Formula & Space group & System & Method & Remark & Valence band maximum below the vacuum level [eV] \\
\hline
Ca5Pt2O8F2 & P21/c & (100) surface, from the bulk band edges & ML-hybrid DFT (HSE06) & - & 4.73 \\
lanthanum hydride LaH3 & P63cm & (10-10) face, from the bulk band edges & ML-DFT (r2SCAN) & - & 2.99 \\
mercury cadmium telluride Hg3CdTe4 & P-43m & (1 0 0) face, from the bulk band edges & ML-r²SCAN+rVV10 & - & 5.04 \\
(0 0 1) CoPS surface & P21/c & from the bulk band edges & ML-DFT (r2SCAN) & - & 5.66 \\
(0 1 0) Li3Zr3Al3Ge2Os2Pt3 surface & P21/c & from the bulk band edges & ML-hybrid DFT (HSE06) & - & 4.00 \\
AgInO(SO4) & C2/c & (1 1 0) face, from the bulk band edges & ML-hybrid DFT (HSE06) & - & 7.91 \\
rubidium titanium bromide Rb3TiBr6 & C2/c & (1 0 0) face, from the bulk band edges & ML-r²SCAN+U+rVV10 & - & 5.03 \\
BaTb2O4 & Pm & (101) surface, from the bulk band edges & ML-hybrid DFT (HSE06) & 4f levels left out & 5.36 \\
Sr3(CO3)Cl4 & Pnma & (011) surface, from the bulk band edges & ML-hybrid DFT (HSE06) & - & 7.77 \\
lithium scandium oxide LiScO2 & R-3m & (0001) face, from the bulk band edges & ML-hybrid DFT (HSE06) & - & 4.99 \\
(11-24) Nd6BeCr2CuSe14 surface & P63/mmc & from the bulk band edges & ML-hybrid DFT (HSE06) & 4f levels left out & 5.32 \\
YAcO2Se & Cmc21 & (100) surface, from the bulk band edges & ML-DFT (r2SCAN) & - & 4.62 \\
ScFeO(PO4) & Pnma & (001) surface, from the bulk band edges & ML-r²SCAN+U & - & 5.48 \\
(0 0 1) Zr(PO4)Br surface & C2/m & from the bulk band edges & ML-hybrid DFT (HSE06) & - & 8.53 \\
(1 1 0) Al3CuSb3Te8As3 surface & Pm-3m & from the bulk band edges & ML-hybrid DFT (HSE06) & - & 5.08 \\
cesium sodium molybdenum fluoride Cs2NaMoF6 & Fm-3m & (2 1 1) face, from the bulk band edges & ML-r²SCAN+U & - & 4.87 \\
NdSbO3 & Pnma & (100) surface, from the bulk band edges & ML-DFT (r2SCAN) & 4f levels left out & 5.34 \\
strontium chromium cobalt sulfide Sr3Cr2Co4S12 & P1 & (1 1 0) face, from the bulk band edges & ML-hybrid DFT (HSE06) & - & 5.59 \\
(1 1 4) In2Ga2GeSiAs4 surface & Imm2 & from the bulk band edges & ML-hybrid DFT (HSE06) & - & 5.12 \\
strontium platinum hydride Sr2PtH6 & Cmce & (0 1 0) face, from the bulk band edges & ML-hybrid DFT (HSE06) & - & 4.87 \\
rubidium nickel gallium oxide RbNi2GaO6 & C2/m & (1 1 0) face, from the bulk band edges & ML-r²SCAN+U & - & 5.84 \\
(0 0 1) RaHf(BO3)2 surface & Pmm2 & from the bulk band edges & ML-DFT (r2SCAN) & - & 5.62 \\
zinc aluminum selenide ZnAl2Se4 & P3m1 & (11-20) face, from the bulk band edges & ML-DFT (r2SCAN) & - & 5.41 \\
(1 0 1) Be2Ge2As3P surface & C2 & from the bulk band edges & ML-hybrid DFT (HSE06) & - & 5.41 \\